* AgMg4S6Sc in Fddd: ML-r2SCAN shifted to the HSE06 gap threshold energy for direct absorption of 1 per micrometer 3.06 eV
* AgMgScSe3 in P21/m: ML-r2SCAN shifted to the HSE06 gap threshold energy for direct absorption of 1 per micrometer 2.05 eV
* AgFr2H6 in P31c: ML-r2SCAN shifted to the HSE06 gap threshold energy for direct absorption of 1 per micrometer 2.21 eV
* ordered BaSe0.2Te0.8 in Immm: ML-r2SCAN+rVV10 shifted to the HSE06 gap threshold energy for direct absorption of 1 per micrometer 2.69 eV
* HPaTe2 in R3m: ML-r2SCAN+rVV10 shifted to the HSE06 gap threshold energy for direct absorption of 1 per micrometer 1.83 eV
* FeO6PRa2 in Fm-3m: ML-r2SCAN+U shifted to the HSE06 gap threshold energy for direct absorption of 1 per micrometer 3.01 eV
* La2PaRb2Te6 in C2/m: ML-r2SCAN+rVV10 shifted to the HSE06 gap threshold energy for direct absorption of 1 per micrometer 2.38 eV
* InReF4 in C2/c: ML-r2SCAN+U shifted to the HSE06 gap threshold energy for direct absorption of 1 per micrometer 2.35 eV
* Ca2SnMoO6 in P-1: ML-r2SCAN+U shifted to the HSE06 gap threshold energy for direct absorption of 1 per micrometer 1.98 eV
* Al4In4N12Ti3 in C2/c: ML-r2SCAN shifted to the HSE06 gap threshold energy for direct absorption of 1 per micrometer 3.20 eV
* Ga2O5Zn2 in Imma: ML-r2SCAN shifted to the HSE06 gap threshold energy for direct absorption of 1 per micrometer 3.81 eV
* Ag6Mn2O7 in P-1: ML-r2SCAN+U shifted to the HSE06 gap threshold energy for direct absorption of 1 per micrometer 1.75 eV